ML estimates (not first-principles results):

IrIn2Zn6 (space group Fmmm); ML-r2SCAN; interband contribution to ε$_2$ at 0.5 eV: 75
ZrNbCr4 (space group F-43m); ML-r2SCAN; interband contribution to ε$_2$ at 0.5 eV: 23.2
ScTi$_3$Co$_4$ (space group P4/mmm, #123); ML-r2SCAN; interband contribution to ε$_2$ at 0.5 eV: 26.1
F$_4$U$_2$RhSb (space group R$\bar{3}$m, #166); ML-r2SCAN; interband contribution to ε$_2$ at 0.5 eV: 14.3
LaNd7Zr7Ni8Sn (space group Ima2); ML-r2SCAN; interband contribution to ε$_2$ at 0.5 eV: 83
La$_3$NiAl$_3$Si$_2$ (space group R$\bar{3}$, #148); ML-r2SCAN; interband contribution to ε$_2$ at 0.5 eV: 28.9
In$_3$Ru$_2$PdSn$_3$ (space group P$\bar{6}$2m, #189); ML-r2SCAN; interband contribution to ε$_2$ at 0.5 eV: 55
PdPtTe$_4$ (space group C2/m, #12); ML-r²SCAN+rVV10; interband contribution to ε$_2$ at 0.5 eV: 56
TiMo$_3$N$_4$ (space group P$\bar{6}$m2, #187); ML-r2SCAN; interband contribution to ε$_2$ at 0.5 eV: 37.9
TaPd$_9$Sn$_2$ (space group P4/mmm, #123); ML-r2SCAN; interband contribution to ε$_2$ at 0.5 eV: 30.1
HfNbMn2 (space group Fm-3m); ML-r2SCAN; interband contribution to ε$_2$ at 0.5 eV: 32.1
La2Zr4Zn10Ni3Ir3 (space group P-4m2); ML-r2SCAN; interband contribution to ε$_2$ at 0.5 eV: 76